Estimated by a model fitted to DFT

{"formula": "AgScO2(01-12)/GeSe(100)", "xc": "ML-estimated r2SCAN+rVV10", "W_sep [J/m²]": 0.6}